## amorphous Ga35Sb24As25Te16
ML-r2SCAN meta-GGA results
remark: a learned potential made the glass
low-frequency dielectric constant: 23

## non-crystalline Ge44Se26S30 (at.%)
ML-r2SCAN meta-GGA results
remark: a learned potential made the glass
low-frequency dielectric constant: 15